Approximate values from a learned model for known or invented materials:

Compound; Space group; Method; Static relative permittivity
MnZn4Ge2Se7S2; Cm; ML-r²SCAN; 9.9
Mn(NpO3)2; P21; ML-r2SCAN and HSE06; 18.0
CaIn4Bi2Te2Se5S2; P3m1; ML-r2SCAN and r2SCAN+rVV10; 21.1
Sr3Sn2Hg3GeSe12; P-1; ML-r2SCAN and r2SCAN+rVV10; 15.9
batisite (Na2BaTi2Si4O14); Ima2; ML-r²SCAN; 12.0
AlSiSe3; P-31m; ML-r2SCAN and r2SCAN+rVV10; 10.5
Na3Y3ZrS8; Pmmn; ML-r²SCAN; 14.9
CsRb2Sn3F9; R3m; ML-r²SCAN; 10.2